Properties predicted by machine learning for possibly hypothetical materials.

ML-r²SCAN gives the Zr impurity in Ta at T = 800 K an intergranular segregation free energy of -0.52 eV.